Zr3Co2Rh (P4/mmm, no. 123) | ML-r2SCAN | estimated energy gap 0.00 eV
Fe3WO7 (P2_1/m, no. 11) | ML-r2SCAN+U and HSE06 | clamped-ion dielectric permittivity ε(∞) 5.99